Predictions of a model fitted to DFT for possibly hypothetical materials

When Ti-Se-Ga glass (29 at.% Se and 12 at.% Ga, balance Ti) is calculated with ML-r²SCAN+rVV10 (remark: a learned potential made the glass), the energy of formation ΔE_f is -0.7 eV/atom.
We ran ML-r2SCAN on a largely disordered Sc3Ir gate electrode on Al2O3, with 7 O/nm² at the interface (remark: a learned potential made the glass) and found that its rigid work of separation is 3.1 J m⁻².
When a single rhodium impurity atom in cubic Al (space group Fm-3m) is calculated with ML-r2SCAN, the impurity solution energy relative to its pure element is -2.2 eV.
We ran ML-r²SCAN with HSE06 band edges on an O interstitial (O_i) in aluminate sodalite Cd4Al6O12Te (defect formation energy minimized over growth conditions) (remark: further charges may be stable) and found that its E_form (E_F at midgap) is 3.0 eV.
When orthorhombic CaCu3 (space group Pnma) is calculated with ML-r2SCAN, the estimated band gap is 0.0 eV.
When the interface between RuAl(110) and CaWO4(001) is calculated with ML-r²SCAN+rVV10 with HSE06 band edges, the Schottky barrier height for electrons is 1.4 eV.
When LuRh on amorphous HfSiO4 is calculated with ML-r2SCAN (remark: a learned potential made the glass), the rigid work of separation is 2.3 J m⁻².
We ran ML-r²SCAN+rVV10 on monoclinic Ba3Bi2Sb4 (space group C2/m) and found that its estimated band gap is 0.0 eV.
When hexagonal Re3ON (space group P6_3mc) is calculated with ML-r²SCAN+U (remark: without LO-TO splitting), the ω_max(Γ) is 721 cm^-1.
We ran ML-r2SCAN on the NbIr–InAlAs2(001) interface and found that its interfacial energy is 1.0 J m⁻².
When the Y0.5Bi0.5Sc0.75Lu0.25O3/Ba0.5Pb0.5Zr0.5Ge0.5O3 heterojunction grown on PrScO3(001) is calculated with an ML model of a dielectric-dependent hybrid + spin-orbit coupling (remark: this method failed a lab check), the CBO (Ba0.5Pb0.5Zr0.5Ge0.5O3 relative to Y0.5Bi0.5Sc0.75Lu0.25O3) is -0.3 eV.
When monoclinic Ca2Rh2Si (space group C2/c) is calculated with ML-r2SCAN, the estimated band gap is 0.0 eV.
When rhombohedral Lu3CuO5 (space group R-3) is calculated with ML-r2SCAN, the electron effective mass m* is 0.7 m_e.
When monoclinic Ba2Cu3Si (space group Cm) is calculated with ML-r2SCAN, the shear modulus G is 15 GPa.
We ran ML-r2SCAN on hexagonal Hf3CoPt2Al3 (space group P-62m) and found that its estimated band gap is 0.0 eV.
We ran ML-r²SCAN+rVV10 on Se-Ge-As-Te glass (27 at.% Ge, 21 at.% As and 5 at.% Te, balance Se) (remark: a learned potential made the glass) and found that its energy of formation ΔE_f is -0.1 eV/atom.
We ran ML-r²SCAN+rVV10 on Se-S-Si-La glass (22 at.% S, 21 at.% Si and 14 at.% La, balance Se) (remark: a learned potential made the glass) and found that its energy of formation ΔE_f is -0.9 eV/atom.
We ran ML-r2SCAN on orthorhombic K6In4Ga6Ge2As3Pt3 (space group Cmcm) and found that its formation enthalpy is -0.5 eV/atom.
When F-43m GaSb(110) on F-43m GaAs(110) is calculated with ML-r²SCAN+rVV10 (remark: this method failed a lab check), the work per unit area to separate the interface into two free surfaces is 0.9 J m⁻².
We ran ML-r²SCAN with HSE06 band edges on Pd on Si's site in Ca2SiS4 (space group Pnma) (in the growth that favours it most) (remark: further charges may be stable) and found that its E_form (E_F at midgap) is 2.1 eV.
When monoclinic Li6ScAlO6 (space group Pm) is calculated with ML-HSE06, the estimated band gap is 6.3 eV.
When Ti2In5 on BeTe(001) is calculated with ML-r2SCAN, the interfacial energy is 0.6 J m⁻².
We ran ML-r²SCAN with hybrid band edges on amorphous Lu2O3 on GaSb (remark: a learned potential made the glass; this method failed a lab check) and found that its CBO (Lu2O3 relative to GaSb) is 2.1 eV.
When monoclinic SnPt(GdO3)2 (space group C2/m) is calculated with ML-HSE06, the estimated band gap is 2.9 eV.